A fitted model's guesses for known or invented materials (not simulated directly)

[ML-r2SCAN+U and HSE06] Ca₂FeO₃ in P-3m1, #164: static dielectric constant = 15.9
[ML-r2SCAN+rVV10] Ba₆La₂Mg₃CoRh₄ in Amm2, #38: shear modulus = 12.0 GPa
[ML-r2SCAN with HSE06 band edges] Nb₄N₅ in contact with Si (110), with As segregated at the interface (remark: this method failed a lab check): electron barrier = 0.35 eV
[ML-r2SCAN+rVV10 with HSE06 band edges] R-3c PrAlO3(01-12) on Pbam PbZrO3(001) (remark: 4f levels left out): valence offset (film less substrate) = -0.13 eV